Rough figures, taken from calculations and perturbed at random.

What does approximate r2SCAN+rVV10 give for the ideal work of separation (W_sep) of Im-3m Cr(111) on R-3m GeSb2Te4(0001) (remark: this method failed a lab check: work of separation)? 1.97 J m⁻².
The (-4/-5) thermodynamic transition level below the conduction band edge obtained with approximate HSE for Ta on Hf's site next to Y on Hf's site in HfZrO4 (Pc, an ordered alloy) (remark: some electrons of Ta_Hf–Y_Hf(-4) may be the host's own; some electrons of Ta_Hf–Y_Hf(-5) may be the host's own; Ta_Hf–Y_Hf(-5) may not be converged) is about 0.12 eV.
Entry for a largely disordered Pd3Ba electrode on a-HfO2 (remark: a learned potential made the glass): approximate r²SCAN W_sep (unrelaxed) = 2.03 J m⁻².
Based on approximate r²SCAN, the migration barrier within the (0 0 1) plane for Pd interstitial migration in 4H-SiC (net charge 0) is estimated at about 1.2 eV.
Here the energy of segregation from the bulk for As substituting for Si in plane 3 (site 4, 4 Si neighbors) at the a-Ti0.50Si0.50/Si interface, sample 15 is given by approximate HSE06+SOC as about -0.7 eV.
Based on approximate HSE, the metastable (+2/+1) thermodynamic transition level below the conduction band edge for the (F_i + S_O) complex in quartz (SiO2) (P3_221) is estimated at 7.3 eV.
The approximate r²SCAN value of the peak energy of the highest guest-atom jump for vacancy-mediated Nb diffusion on the Al sublattice in fcc Al is 1.89 eV.
The approximate r2SCAN+rVV10 with HSE06 band edges result for the CBO (top layer − the bottom layer) of Cu2WS4 on antimonene is about 0.30 eV.
If you need the pair binding energy for neutral pair from neutral constituents (positive = bound) for the (Cl_C + Al_Si) complex in 4H-SiC (P6_3mc), approximate HSE gives 3.37 eV.
For CuZn(110) on an YAlO3(100) substrate, the ΦBn expected from approximate r2SCAN+rVV10 with HSE06 band edges is 3.24 eV.
The value we adopt for the approximate r²SCAN ΔE_seg (GaAs bulk → interface) of F as an interstitial at the interface of In0.5Ga0.5P on GaAs(001) (0.78×10¹⁴ per cm²) is -0.35 eV.
Applied to the (Be_C + As_C) complex in cubic diamond (C), approximate HSE gives the pair binding energy for neutral pair from neutral constituents (positive = bound) as 5.81 eV.
